Surrogate-model predictions

At the ML-HSE level, Ti migration by the interstitial mechanism in HfO2 (Pca21) (polar orthorhombic, charge +3) shows a migration barrier of 2.82 eV.
According to surrogate HSE, N on O's site next to interstitial K in HfZrO4 (Pc) (an ordered alloy) (remark: shallow levels aren't counted) has a transition level above valence band (+2/0) of 1.76 eV.
According to surrogate HSE, Na on Zn's site next to Te on O's site in wurtzite ZnO (P63mc) has a binding energy (positive if they attract) (Na_Zn(-1) + Te_O(+2) + 3 h⁺ → Na_Zn–Te_O(+4)) of 3.37 eV.
According to estimated HSE, Ti on Si's site next to interstitial Li in 4H-SiC (P63mc) has a binding energy (positive if they attract) (Ti_Si(-1) + Li_i(+1) → Ti_Si–Li_i(0)) of 1.14 eV.
According to ML-HSE, F on Si's site next to Se on Si's site in diamond cubic Si (Fd-3m) has a binding energy (positive if they attract) (between neutral defects) of 2.7 eV.
According to surrogate HSE, the complex formed by an As antisite on the Ga site and a Be-on-Ga substitution in cubic GaAs has a binding energy (positive if they attract) (As_Ga(0) + Be_Ga(-1) → As_Ga–Be_Ga(-1)) of 0.07 eV.
At the ML-HSE level, the complex formed by a F interstitial defect and a N interstitial defect in quartz (SiO$_{2}$) (P3$_{2}$21, trigonal) shows a binding energy (positive if they attract) (Fermi level at mid-gap) of 1.32 eV.
At the ML-estimated HSE level, the complex formed by a Na-on-In substitution and a F interstitial defect in bixbyite In$_{2}$O$_{3}$ (Ia-3, cubic) (remark: shallow levels aren't counted) shows a transition level above valence band (-1/-2) of 1.35 eV.
According to surrogate HSE, the complex formed by an Ag-on-Al substitution and a Ta-on-Al substitution in θ-Al$_{2}$O$_{3}$ (C2/m, monoclinic) has a binding energy (positive if they attract) (Ag_Al(-2) + Ta_Al(+1) → Ag_Al–Ta_Al(-1)) of 1.28 eV.
According to ML-estimated HSE, the complex formed by a Be interstitial defect and a Fe interstitial defect in wurtzite GaN (remark: shallow levels aren't counted) has a transition level above valence band (+4/+3) of 0.22 eV.
At the ML-predicted HSE level, the complex formed by a P-on-Zr substitution and an Y-on-Zr substitution in monoclinic ZrO$_{2}$ (P2$_{1}$/c, monoclinic) (remark: shallow levels aren't counted) shows a transition level above valence band (+2/+1) of 0.23 eV.
According to estimated r²SCAN, Al interstitial migration in BN (P6$_{3}$/mmc, hexagonal) (hexagonal, net charge 0) has a migration barrier of 0.31 eV.
At the estimated HSE level, the complex formed by a Cl-on-P substitution and a Zn-on-In substitution in cubic InP (F-43m, cubic) shows a binding energy (positive if they attract) (Fermi level at the conduction band's bottom) of 0.55 eV.
At the ML-HSE level, the complex formed by a P-on-O substitution and a Sr-on-Ga substitution in monoclinic Ga$_{2}$O$_{3}$ shows a binding energy (positive if they attract) (between neutral defects) of 2.17 eV.
At the surrogate HSE level, the complex formed by an In-on-La substitution and a Ti-on-La substitution in hexagonal La$_{2}$O$_{3}$ shows a binding energy (positive if they attract) (Fermi level at mid-gap) of 0.29 eV.